Machine-learning estimates, not calculations

Ge<sub>2</sub>ON<sub>2</sub>(100) with a SrZnO<sub>2</sub>(001) overlayer by estimated r²SCAN+rVV10 -> W<sub>sep</sub> 3.1 J m⁻²
Pm-3m TmMg(110) on Ibam V6Si5(011) by estimated r²SCAN+rVV10 -> W<sub>sep</sub> 2.8 J m⁻²
RbErS<sub>2</sub>(10-14) with a Sn(110) overlayer by estimated r²SCAN+rVV10 (remark: this method failed a lab check: work of separation) -> W<sub>sep</sub> 0.5 J m⁻²
Pm-3m LuPd(100) on I4/mmm Sr3Ti2O7(001) by estimated r²SCAN+rVV10 (remark: this method failed a lab check: work of separation) -> W<sub>sep</sub> 1.8 J m⁻²
Sr(111)/B-type pentoxide-type Nb<sub>2</sub>O<sub>5</sub>(100) by estimated r²SCAN+rVV10 (remark: this method failed a lab check: a work of adhesion's change between two substrates) -> W<sub>sep</sub> 2 J m⁻²
Ag<sub>3</sub>PS<sub>4</sub>(010) with a Zr(0001) overlayer by estimated r²SCAN+rVV10 (remark: this method failed a lab check: work of separation) -> W<sub>sep</sub> 3.2 J m⁻²
Ti<sub>9</sub>Se<sub>2</sub>(100) with a Zr<sub>2</sub>Se(100) overlayer by estimated r²SCAN+rVV10 -> W<sub>sep</sub> 3.2 J m⁻²
Al<sub>5</sub>C<sub>3</sub>N(0001) with a ThRh<sub>3</sub>(100) overlayer by estimated r²SCAN+rVV10 (remark: this method failed a lab check: work of separation) -> W<sub>sep</sub> 3.2 J m⁻²
Cmcm ZrSi2(021) on Im-3m Ta(111) by estimated r²SCAN+rVV10 -> W<sub>sep</sub> 4.2 J m⁻²
Bi<sub>2</sub>Te<sub>2</sub>Se(0001) with a Zn(0001) overlayer by estimated r²SCAN+rVV10 (remark: this method failed a lab check: work of separation) -> W<sub>sep</sub> 0.4 J m⁻²
Li<sub>2</sub>CN<sub>2</sub>(101) with a MgCl<sub>2</sub>(0001) overlayer by estimated r²SCAN+rVV10 -> W<sub>sep</sub> 0.2 J m⁻²
Sr(10-10) with a Fe<sub>3</sub>Al<sub>2</sub>Si<sub>4</sub>(001) overlayer by estimated r²SCAN+rVV10 -> W<sub>sep</sub> 2.3 J m⁻²
LaRh<sub>2</sub>(110) with an Al(100) overlayer by estimated r²SCAN+rVV10 -> W<sub>sep</sub> 3.5 J m⁻²
PbS(111) with a Bi<sub>2</sub>Te<sub>3</sub>(0001) overlayer by estimated r²SCAN+rVV10 -> W<sub>sep</sub> 0.3 J m⁻²
Ba<sub>2</sub>PdF<sub>6</sub>(100) with a FeAl<sub>3</sub>Si<sub>2</sub>(100) overlayer by estimated r²SCAN+rVV10 (remark: this method failed a lab check: work of separation) -> W<sub>sep</sub> 1.4 J m⁻²
P-6m2 MoC(10-10) on Amm2 BaTiO3(100) by estimated r²SCAN+rVV10 (remark: this method failed a lab check: work of separation) -> W<sub>sep</sub> 1.4 J m⁻²
Immm CsO(010) on P63mc CdSe(0001)A by estimated r²SCAN+rVV10 -> W<sub>sep</sub> 0.6 J m⁻²
Fd-3m YNi2(111) on P3112 V6C5(0001) by estimated r²SCAN+rVV10 -> W<sub>sep</sub> 4.2 J m⁻²
SnS(100) with a TaB<sub>2</sub>(10-11) overlayer by estimated r²SCAN+rVV10 (remark: this method failed a lab check: work of separation) -> W<sub>sep</sub> 0.7 J m⁻²
Ce(111) on HfC(001) (rock salt structure) by estimated r²SCAN+rVV10 (remark: this method has passed no lab check, and failed one on pairs that react) -> W<sub>sep</sub> 2.3 J m⁻²
AgScO<sub>2</sub>(0001) with an AgAlO<sub>2</sub>(10-10) overlayer by estimated r²SCAN+rVV10 -> W<sub>sep</sub> 0.9 J m⁻²
PrH<sub>2</sub>(110) with a LaNi<sub>2</sub>(100) overlayer by estimated r²SCAN+rVV10 -> W<sub>sep</sub> 1.7 J m⁻²
Ibam SiSe2(100) on Pnnm FeP2(001) by estimated r²SCAN+rVV10 -> W<sub>sep</sub> 0.6 J m⁻²
SrSn<sub>2</sub>As<sub>2</sub>(0001) with a NbGa<sub>3</sub>(001) overlayer by estimated r²SCAN+rVV10 -> W<sub>sep</sub> 1.2 J m⁻²
Hf<sub>2</sub>Ge(112) with a Ni(111) overlayer by estimated r²SCAN+rVV10 -> W<sub>sep</sub> 3.9 J m⁻²
P21/m ZrTe3(001) on P63/mcm Hf5Al3N(10-11) by estimated r²SCAN+rVV10 -> W<sub>sep</sub> 1.8 J m⁻²
Pm-3m YB6(110) on Pm-3m ZrRh3(110) by estimated r²SCAN+rVV10 -> W<sub>sep</sub> 6.2 J m⁻²
In(101)/rutile-type MgF<sub>2</sub>(101) by estimated r²SCAN+rVV10 (remark: this method failed a lab check: a work of adhesion's change between two substrates) -> W<sub>sep</sub> 0.3 J m⁻²
Hf<sub>5</sub>Si<sub>3</sub>(10-10) with an YSi(010) overlayer by estimated r²SCAN+rVV10 -> W<sub>sep</sub> 2.5 J m⁻²
ScSe(100) with a Ti<sub>2</sub>C(100) overlayer by estimated r²SCAN+rVV10 -> W<sub>sep</sub> 1.5 J m⁻²
Pnma Ni2Si(001) on Fd-3m Si(100) by estimated r²SCAN+rVV10 (remark: this method failed a lab check: work of separation) -> W<sub>sep</sub> 3.1 J m⁻²
InNbO<sub>4</sub>(110) with a Nb<sub>3</sub>Sn(110) overlayer by estimated r²SCAN+rVV10 (remark: this method failed a lab check: work of separation) -> W<sub>sep</sub> 2.9 J m⁻²